Estimates for ideal, clean interfaces

estimated r²SCAN+rVV10 run on hexagonal CuScO2(10-10)/trigonal Tm2O2S(0001) interface finished: work per unit area to separate the interface into two free surfaces = 1.2 J m-2
estimated r²SCAN+rVV10 run on orthorhombic Ni3B(010)/ε-GaSe(0001) interface (remark: this method failed a lab check: work of separation) finished: work per unit area to separate the interface into two free surfaces = 1.3 J m-2
estimated r²SCAN+rVV10 run on cubic YP(100)/cubic AlP(110) interface (remark: this method failed a lab check: work of separation) finished: work per unit area to separate the interface into two free surfaces = 0.69 J m-2
estimated r²SCAN+rVV10 run on Pnma BiCuS2(001) on Fm-3m NaCl(100) finished: work per unit area to separate the interface into two free surfaces = 0.24 J m-2
estimated r²SCAN+rVV10 run on tetragonal TiAl(101)/cubic Rb2Se(110) interface (remark: this method failed a lab check: work of separation) finished: work per unit area to separate the interface into two free surfaces = 0.81 J m-2
estimated r²SCAN+rVV10 run on Cmcm VB(111) on Pnma HfSi(210) finished: work per unit area to separate the interface into two free surfaces = 3.53 J m-2
estimated r²SCAN+rVV10 run on R-3c LaCuO3(10-14) on F-43m ZnSe(110) (remark: this method failed a lab check: work of separation) finished: work per unit area to separate the interface into two free surfaces = 1.24 J m-2
estimated r²SCAN+rVV10 run on Ce(001) bonded to quartz-structured GeO2(0001) (remark: this method failed a lab check: a work of adhesion's change between two substrates) finished: reversible work per unit area to separate the interface into two free surfaces = 1 J m-2
estimated r²SCAN+rVV10 run on cubic Yb(100)/tetragonal Ba2OTe(001) interface (remark: this method failed a lab check: work of separation) finished: work per unit area to separate the interface into two free surfaces = 0.54 J m-2
estimated r²SCAN+rVV10 run on tetragonal HfH2(101)/tetragonal ZnCN2(110) interface (remark: this method failed a lab check: work of separation) finished: work per unit area to separate the interface into two free surfaces = 0.92 J m-2
estimated r²SCAN+rVV10 run on Mg(0001) on NiGe(011) (MnP structure) (remark: this method has passed no lab check, and failed one on pairs that react) finished: reversible work per unit area to separate the interface into two free surfaces = 1.92 J m-2
estimated r²SCAN+rVV10 run on rhombohedral CuInO2(01-12)/zircon-type CaCrO4(110) interface finished: work per unit area to separate the interface into two free surfaces = 0.79 J m-2
estimated r²SCAN+rVV10 run on C15 ScNi2(100)/L10 NbIr(101) interface finished: work per unit area to separate the interface into two free surfaces = 4.21 J m-2
estimated r²SCAN+rVV10 run on trigonal Sc2C(0001)/β-K2SO4(100) interface (remark: this method failed a lab check: work of separation) finished: work per unit area to separate the interface into two free surfaces = 0.47 J m-2
estimated r²SCAN+rVV10 run on tetragonal Nb5Te4(100)/γ-Sr2GeSe4(010) interface (remark: this method failed a lab check: work of separation) finished: work per unit area to separate the interface into two free surfaces = 0.6 J m-2
estimated r²SCAN+rVV10 run on Heusler Co2MnGe(111)/hexagonal PbI2(0001) interface (remark: this method failed a lab check: work of separation) finished: work per unit area to separate the interface into two free surfaces = 0.65 J m-2
estimated r²SCAN+rVV10 run on P63/mmc Be(10-10) on P63mc InN(0001)A (remark: this method failed a lab check: work of separation) finished: work per unit area to separate the interface into two free surfaces = 3.12 J m-2
estimated r²SCAN+rVV10 run on cubic AlAs(110)/trigonal BaMg2Bi2(10-11) interface finished: work per unit area to separate the interface into two free surfaces = 0.57 J m-2
estimated r²SCAN+rVV10 run on monoclinic HfS3(001)/tetragonal KAgO(101) interface finished: work per unit area to separate the interface into two free surfaces = 0.29 J m-2
estimated r²SCAN+rVV10 run on P6/mmm TaB2(10-11) on Pnma SnS(100) (remark: this method failed a lab check: work of separation) finished: work per unit area to separate the interface into two free surfaces = 0.75 J m-2
estimated r²SCAN+rVV10 run on AuCu3-type TmIn3(110)/trigonal BaSb2O6(10-11) interface (remark: this method failed a lab check: work of separation) finished: work per unit area to separate the interface into two free surfaces = 2.16 J m-2
estimated r²SCAN+rVV10 run on Fm-3m NiSi2(111) on Pbam Ca2SnO4(111) (remark: this method failed a lab check: work of separation) finished: work per unit area to separate the interface into two free surfaces = 1.64 J m-2
estimated r²SCAN+rVV10 run on Pm-3m SrTl(110) on Fd-3m Mg2GeO4(110) (remark: this method failed a lab check: work of separation) finished: work per unit area to separate the interface into two free surfaces = 2 J m-2
estimated r²SCAN+rVV10 run on cubic CoGa(110)/tetragonal CuAl2(101) interface finished: work per unit area to separate the interface into two free surfaces = 3.1 J m-2